cubic ZrN (100) deposited on tetragonal Ba$_2$PbO$_4$ (001) by ML-r2SCAN+rVV10 with HSE06 band edges (remark: this method failed a lab check) → electron injection barrier -0.18 eV
Ti$_2$Ga$_3$ contact to O-terminated diamond (001) by ML-r2SCAN with HSE06 band edges (remark: this method failed a lab check) → electron injection barrier 2.99 eV
Ra$_2$BiO$_3$Br (P4/nmm) by ML-r2SCAN+U+rVV10 → m$_e$* 0.36 m0
Ni$_5$Rh$_2$O$_8$ (P-1) by ML-hybrid DFT (HSE06) → high-frequency relative permittivity 5.86
Li7Ga3C18 (P3m1), Li and Ga on each other's sites, charge: 0 by ML-DFT (r2SCAN) → formation energy of a pair of neighbouring anti-site defects 0.89 eV
amorphous silicon hafnium oxynitride (Hf/(Si+Hf) = 0.04, N/(N+O) = 0.85) by ML-r2SCAN with HSE06's shift (remark: a learned potential made the glass; this method failed a lab check) → predicted optical band gap (Tauc) 4.14 eV
amorphous tungsten aluminum zirconium oxynitride (Al/(W+Al+Zr) = 0.36, Zr/(W+Al+Zr) = 0.05, N/(N+O) = 0.14) by ML-r2SCAN with HSE06's shift (remark: a learned potential made the glass; this method failed a lab check) → predicted optical band gap (Tauc) 3.75 eV
NbPdSn (Pnma), (101) surface by ML-DFT (r2SCAN) → work function φ 4.45 eV
(100) La$_5$Ta$_5$Te$_2$S surface (P4/mmm) by ML-DFT (r2SCAN) → specific surface energy 1.03 J/m^2
AgGaSe$_2$ (I-42d) by ML-DFT (r2SCAN) → mean κ$_{lat}$ at 300 K with no phonon–isotope scattering (r2SCAN phonon BTE) 0.76 W/m·K
Nb$_3$Au$_2$ contact to Ge (110) by ML-DFT (r2SCAN) → areal energy density of the interface 0.54 J/m^2
HfTaN2 (P4/mmm), (111) surface by ML-DFT (r2SCAN) → work function φ 3.57 eV
Ca$_2$Ni$_{12}$P$_7$ (P-6) by ML-r2SCAN+rVV10 → predicted energy gap 0.00 eV
(0001) Al$_2$ScF$_9$ surface (P-3m1), from the bulk band edges by ML-hybrid DFT (HSE06) → ionization potential 12.06 eV
KNaY$_4$SbTe$_4$As (P-3m1) by ML-r2SCAN+rVV10 → predicted energy gap 0.43 eV
Ba$_5$Pb$_3$Cl (C2/m) by ML-DFT (r2SCAN) → bare plasma frequency ω$_{pl}$ 1.01 eV